Machine-learning estimates, not calculations

## Si2N2O [Cmc21], 1NN complex of Ag substituting for Si with a single O atom replacing N
estimated HSE06 results
equilibrium binding energy at mid-gap: 3.91 eV

## 2H-AlN, complex of H at an interstitial site and substitutional Sn on the Al site at nearest-neighbour separation
estimated HSE06 results
fixed-charge binding energy for Sn_Al(-1) + H_i(-1) → Sn_Al–H_i(-2): -0.09 eV

## wurtzite ZnO [P63mc], Zn vacancy with an interstitial Cr atom as its nearest neighbour
estimated HSE06 results
association energy for v_Zn(-1) + Cr_i(+2) → v_Zn–Cr_i(+1): 4.41 eV

## zinc-blende CdTe, vacancy of Te next to interstitial Co
ML-predicted HSE06 results
fixed-charge binding energy for v_Te(0) + Co_i(+1) → v_Te–Co_i(+1): 0.57 eV

## HfZrO4 [Pc], B on Zr's site next to interstitial Co, an ordered alloy
estimated HSE06 results
binding energy with the Fermi level at the host's own trapped hole's level: 1.56 eV

## zinc-blende InP, As atom occupying an In site paired with Ca at an In site
ML-predicted HSE06 results
binding energy, neutral complex from neutral partners: 1.39 eV

## alpha-Al2O3, Sr substituting for Al paired with Hf at a site normally held by Al at nearest-neighbour distance
ML-HSE06 results
neutral complex dissociation energy: 6.43 eV

## fluorite CaF2, B replacing a Ca atom paired with Na at a Ca site
ML-predicted HSE06 results
fixed-charge binding energy (q = +1): 0.79 eV

## hafnon, HfSiO4, manganese on the hafnium site next to an oxygen vacancy
ML-predicted HSE06 results
binding energy for all-neutral constituents: 2.49 eV

## 4H-SiC, B on the Si site paired with a F atom at an interstitial site
ML-predicted HSE06 results
reaction energy gain for B_Si(-1) + F_i(+1) → B_Si–F_i(0): 1.92 eV

## rutile SnO2 [P42/mnm], C_O-Mo_Sn pair
ML-predicted HSE06 results
complex binding energy, C_O(+2) + Mo_Sn(0) → C_O–Mo_Sn(+2): 1.22 eV

## alpha-GaN, Be_i interstitial paired with a Mn atom at an interstitial site
estimated HSE06 results
complex binding energy for total charge +1: 0.76 eV

## hexagonal La2O3 [P-3m1], Ni on the La site next to the O vacancy
estimated HSE06 results
pair binding energy at total charge 0: 0.83 eV

## monoclinic ZrO2, complex of substitutional Sr on the Zr sublattice and an O atom at an interstitial site
ML-HSE06 results
binding energy (positive if they attract) (Sr_Zr(-2) + O_i(0) → Sr_Zr–O_i(-2)): 0.62 eV

## germanium, O occupying one Ge site directly beside Sb on the Ge sublattice
surrogate HSE06 results
binding energy when E_F lies at the valence band's top: 0.5 eV

## C-type Sc2O3, nearest-neighbor pair of a F atom at an interstitial site and a N atom occupying an O site
ML-estimated HSE06 results
pair binding energy for a Fermi level at the conduction band's bottom: -0.15 eV